Calculated results with some random noise added

1. hexagonal boron nitride, diffusion of interstitial La, +3 charge state: approximate r²SCAN (0 0 1) in-plane migration barrier 0.33 eV
2. orthorhombic yttrium(III) fluoride, diffusion of interstitial Mg, +2 charge state: approximate r²SCAN E<sub>mig</sub> along [0 1 0] 1.9 eV
3. garnet Y<sub>3</sub>Al<sub>5</sub>O<sub>12</sub>, O-vacancy-assisted migration of O-site S, neutral: approximate r²SCAN (remark: At the highest saddle the closed shell isn't the lowest electronic state) E<sub>mig</sub> along [1 -1 -1] 3.22 eV
4. Al2O3 in R-3c, Sb migration by the interstitial mechanism, corundum, charge +5: approximate r²SCAN (remark: In r2SCAN a form with the displaced host atom further from the guest, or the host further rearranged, lies up to 0.7 eV below the lowest compact form) migration energy (E<sub>m</sub>) for three-dimensional transport 4.14 eV
5. rock-salt magnesium monoxide, diffusion of interstitial Cr, +3 charge state, unpaired electrons: 3: approximate r²SCAN (remark: 1 of the search's elastic bands or relaxations gave no result, which could hide a lower path; In r2SCAN a form with the displaced host atom further from the guest, or the host further rearranged, lies up to 0.8 eV below the lowest compact form) migration energy (E<sub>m</sub>) for three-dimensional transport 1.9 eV
6. orthorhombic disilicon dinitride oxide, diffusion of interstitial Ag, neutral, unpaired electrons: 1: approximate r²SCAN E<sub>mig</sub> along [0 0 1] 0.21 eV
7. 4H-carborundum, Si-vacancy-assisted migration of Si-site Te, -2 charge state: approximate HSE06 (0 0 1) in-plane migration barrier 4.71 eV
8. anatase titanium(IV) oxide, O-vacancy-assisted migration of O-site S, +2 charge state: approximate HSE06 migration energy (E<sub>m</sub>) for three-dimensional transport 2.67 eV